1. Nd3N2SeBr in No. 62: ML-r2SCAN+rVV10 bulk modulus K 59 GPa
2. MnZn2Au5 in I4/mmm: ML-r2SCAN bulk modulus K 135 GPa
3. Rb2Hf2O5 in P21212: ML-r2SCAN bulk modulus K 79 GPa
4. Ba5Al6O14 in Cmc21: ML-r2SCAN bulk modulus K 89 GPa